Output of a DFT surrogate for real and hypothetical materials (not first-principles results):

According to ML-DFT (r2SCAN), Zn<sub>2</sub>CrGaCu<sub>2</sub>Au<sub>3</sub> (I4mm, #107) (remark: probably metallic, and in good metals electrons carry most of the heat) has an amorphous limit of the lattice thermal conductivity of 0.64 W/(m·K).
According to ML-r2SCAN+rVV10, As<sub>2</sub>S<sub>3</sub> (P2<sub>1</sub>/m, #11) has an amorphous limit of the lattice thermal conductivity of 0.53 W/(m·K).
According to ML-DFT (r2SCAN), the barium silver fluoride Ba<sub>2</sub>AgF<sub>6</sub> (Cmce, #64) has an amorphous limit of the lattice thermal conductivity of 0.64 W/(m·K).
At the ML-DFT (r2SCAN) level, Cu<sub>3</sub>GeO<sub>2</sub>(PO<sub>4</sub>)<sub>2</sub> (P2<sub>1</sub>/m, #11) shows an amorphous limit of the lattice thermal conductivity of 1.3 W/(m·K).
At the ML-DFT (r2SCAN) level, YScSn intermetallic (I4/mmm, #139) (remark: probably metallic, and in good metals electrons carry most of the heat) shows an amorphous limit of the lattice thermal conductivity of 0.66 W/(m·K).
According to ML-DFT (r2SCAN), Pd<sub>3</sub>PtGa<sub>2</sub> intermetallic (P4/mmm, #123) (remark: probably metallic, and in good metals electrons carry most of the heat) has an amorphous limit of the lattice thermal conductivity of 0.79 W/(m·K).
At the ML-DFT (r2SCAN) level, BiZn<sub>2</sub>Ir<sub>5</sub> intermetallic (Immm, #71) (remark: probably metallic, and in good metals electrons carry most of the heat) shows an amorphous limit of the lattice thermal conductivity of 0.76 W/(m·K).
According to ML-DFT (r2SCAN), Nb<sub>2</sub>Co<sub>4</sub>Zn<sub>3</sub> intermetallic (C2/m, #12) (remark: probably metallic, and in good metals electrons carry most of the heat) has an amorphous limit of the lattice thermal conductivity of 1.1 W/(m·K).